Estimates, from a fitted model

For each compound: ML-estimated a-axis lattice constant [Å]; ML-estimated characteristic Debye temperature [K]; ML-estimated total thermal conductivity [W/(m K)]
ErTaGe (space group P4/nmm, no. 129): 4.016 257 9.4
SmTiAgO₄ (space group P4/nmm, no. 129): 3.951 373 1.42
GaN₀.₇₈As₀.₂₂ (space group P6₃mc, no. 186): 3.567 510 18.5
Sr₃La₄O₉ (space group R3, no. 146): 6.54 352 1.61
Ca₇Cu₄₄P₂₃ (space group Fm3̄m, no. 225): 9.65 316 16.6
LaPtP3 (space group I4mm): 6.42 346 2.99
NaBiAg₂Cl₆ (space group Fm3̄m, no. 225): 9.78 151 0.275
Cs2YbKCl6 (space group Fm-3m): 10.68 171 0.95
Al0.98Fe0.02As (space group F-43m): 5.859 382 40.8
Nd₃Si₉B₃₆C (space group R3m, no. 160): 8.75 852 13.5
Cs₃CrCl₆ (space group P3̄1c, no. 163): 9.39 150 0.59
H₈PtC₄Se₂Br₂ (space group P4₃2₁2, no. 96): 9.63 177 1.46
Ba₃In₂As₆H₆O₁₈ (space group R3̄, no. 148): 7.73 279 1.38
Ni₀.₈₈Cu₀.₁₂Fe₂S₄ (space group Fd3̄m, no. 227): 9.57 363 3.14
AgAlF₆ (space group R3̄, no. 148): 4.981 348 3.52
CsLaSe2 (space group R-3m): 4.474 188 1.51
SmPd₂.₇₅In₀.₂₅S₄ (space group Pm3̄n, no. 223): 7.03 262 3.49
Sr₃In₂Ge₃O₁₂ (space group Ia3̄d, no. 230): 12.66 459 4.13
Ba₀.₅₉Sr₀.₄₁MoO₄ (space group I4₁/a, no. 88): 5.518 314 3.04
Pr₀.₀₁Y₀.₉₉B₅.₇ (space group Pm3̄m, no. 221): 4.126 694 43.6
SrNiS₂ (space group P4/nmm, no. 129): 4.627 333 2.16
PdReSi (space group P6̄2m, no. 189): 6.274 307 8.3
Pb4CuCd (space group F-43m): 9.02 133 21.8
Sb₂O₁.₉₅Se₁.₀₅ (space group R3̄m, no. 166): 3.932 255 1.54
YbCuCo4 (space group P6/mmm): 5.628 324 23.9
NRu1.8Ni0.2Ga (space group Fm-3m): 5.882 416 11.3
BaF₆FeNa (space group P321, no. 150): 7.24 306 2.03
SiRh₄ (space group I4/m, no. 87): 6.99 365 16.5
Er₄.₃CoIn₀.₇ (space group F4̄3m, no. 216): 11.71 204 0.92
Er₂HgS₄ (space group Fd3̄m, no. 227): 10.92 211 1.73
HoCr₂Ga₄ (space group I4/mmm, no. 139): 6.64 369 11.3
Li₃Eu₃InAs₄ (space group P6₃mc, no. 186): 5.846 247 2.14